Y2AgAu3In4 in P-4m2 by ML-r²SCAN -> bulk modulus 89 GPa